{"formula": "Hf6Sn3Mo2S20", "sg": "Pm, #6", "xc": "ML-r2SCAN+rVV10", "formation energy per atom [eV per atom]": -1.3}
{"formula": "Fe3Ge deposited on AlN(0001)", "xc": "ML-r2SCAN with HSE06 band edges", "remark": "this method failed a lab check", "Ec − EF at the interface [eV]": 2.4}
{"formula": "V(110) on LiYF4(101) (scheelite structure)", "xc": "ML-r2SCAN+rVV10 with HSE06 band edges", "Ec − EF at the interface [eV]": 3.4}
{"formula": "Ba12TiSn3RuS18", "sg": "P-1", "xc": "ML-r2SCAN+rVV10", "G [GPa]": 21}
{"formula": "Ca5Co5Si6Sn4Ir5", "sg": "R-3m", "case": "(02-21) surface", "xc": "ML-RPBE", "DFT (RPBE) adsorption energy for O* [eV]": -1.0}
{"formula": "BiO2(001)/4H SiC(0001)A interface", "xc": "ML-r2SCAN+rVV10 with HSE06 band edges", "Ev(BiO2) - Ev(SiC) [eV]": -0.6}
{"formula": "Ag7Ti", "sg": "Fm-3m", "case": "(111) surface", "xc": "an ML model of the study of adsorption in HSE06+D4 (starting from r2SCAN+rVV10's structures)", "E_ads of COOH (HSE06+D4) [eV]": -1.4}
{"formula": "Sr2Mg6Zn3", "sg": "P-62m", "xc": "ML-r²SCAN", "bulk modulus K [GPa]": 34}
{"formula": "SiLa3", "sg": "I4/mmm, #139", "case": "V_La (q = 0), La-rich conditions", "xc": "ML-r²SCAN", "formation energy [eV]": 1.0}
{"formula": "amorphous Ti72Pb15Nb13 oxide", "xc": "ML-r2SCAN with HSE06's shift", "remark": "a learned potential made the glass; this method failed a lab check", "predicted Tauc gap [eV]": 3.8}
{"formula": "monolayer GeS on IrO2(110)", "xc": "ML-r2SCAN+rVV10", "unrelaxed work of adhesion [J/m^2]": 2.8}
{"formula": "Sb2GeSe4", "sg": "R-3m, #166", "xc": "ML-r2SCAN+rVV10", "remark": "without LO-TO splitting", "ω_max(Γ) [1/cm]": 211}
{"formula": "Na3MgAs", "sg": "P-3m1, #164", "xc": "ML-r²SCAN", "bulk modulus K [GPa]": 15}
{"formula": "Ge8YZn7N16", "sg": "I-4, #82", "case": "V_N (q = 0), N-rich conditions", "xc": "ML-r²SCAN", "formation energy [eV]": 1.1}
{"formula": "Sr4CoRu3O12", "sg": "F222, #22", "xc": "ML-HSE", "predicted energy band gap [eV]": 0.8}
{"formula": "Cs2LiNbO4", "sg": "Cmc2_1, #36", "xc": "ML-r²SCAN", "effective mass of electrons [m₀]": 0.7}